Surrogate-model predictions

[surrogate r²SCAN+rVV10] Re(0001) on GaN(11−20) (wurtzite structure) (remark: this method failed its lab check): work of interfacial separation per unit area = 2.54 J m⁻²
[surrogate r²SCAN+rVV10] NiB(010) (Cmcm)/RbSmSe2(10-14) (R-3m) (remark: this method failed a lab check: work of separation): interface separation energy = 0.81 J m⁻²